Surrogate-model predictions

crystal	theory	remark	result
P6/mmm YSi₂ (101̄1) grown on C2/c BiVO₄ (010)	ML-estimated r2SCAN+rVV10	this method failed a lab check: work of separation	work of separation (WoS) 1.2 J/m²
Cmcm Fe3Al2Si4(001) on I4/mmm SrGa4(103)	ML-estimated r2SCAN+rVV10	-	work of separation (WoS) 2.1 J/m²
Fm3̄m NbN (100) grown on I4̄2m Cu₂CdSiTe₄ (001)	ML-estimated r2SCAN+rVV10	this method failed a lab check: work of separation	work of separation (WoS) 1 J/m²
Cmcm ZrSi₂ (010) grown on F4̄3m BN (110)	ML-estimated r2SCAN+rVV10	this method failed a lab check: work of separation	work of separation (WoS) 2.2 J/m²
I4/mmm TiGa₃ (101) grown on Fm3̄m RbBr (100)	ML-estimated r2SCAN+rVV10	this method failed a lab check: work of separation	work of separation (WoS) 0.4 J/m²
P4/mmm CoPt(100) on Pbca PdSe2(001)	ML-estimated r2SCAN+rVV10	this method failed a lab check: work of separation	work of separation (WoS) 1.9 J/m²
I4/mmm HfH₂ (101) grown on P6/mmm BaAg₅ (101̄0)	ML-estimated r2SCAN+rVV10	-	work of separation (WoS) 1.6 J/m²
P3₁21 IrGe₄ (101̄1) grown on F4̄3m GaN (100)	ML-estimated r2SCAN+rVV10	this method failed a lab check: work of separation	work of separation (WoS) 3.4 J/m²
Fe (110) coating on VSi-terminated V₃Si (001)	ML-estimated r2SCAN+rVV10	this method has passed no lab check, and failed one on pairs that react	interfacial cleavage energy 4.7 J/m²
P4/nmm ZrS(001) on Fm-3m ZrB12(100)	ML-estimated r2SCAN+rVV10	-	work of separation (WoS) 2.1 J/m²
P2₁3 PtAl (111) grown on P6₃/mmc InGaO₃ (0001)	ML-estimated r2SCAN+rVV10	this method failed a lab check: work of separation	work of separation (WoS) 2.5 J/m²
P2₁/c SrNb₂O₆ (010) grown on Fddd Sc₂Se₃ (001)	ML-estimated r2SCAN+rVV10	-	work of separation (WoS) 0.8 J/m²
Pnma La2TiO5(100) on P63/mmc MoSe2(0001)	ML-estimated r2SCAN+rVV10	-	work of separation (WoS) 0.4 J/m²
Cmcm VB (010) grown on Pm3̄m Ti₃AlN (111)	ML-estimated r2SCAN+rVV10	-	work of separation (WoS) 4.7 J/m²
Fm3̄m Cu (111) grown on R3̄m Sr₂NBr (0001)	ML-estimated r2SCAN+rVV10	this method failed a lab check: work of separation	work of separation (WoS) 0.4 J/m²
Pm3̄m RuAl (100) grown on P4₂/mnm V₈N (100)	ML-estimated r2SCAN+rVV10	-	work of separation (WoS) 7 J/m²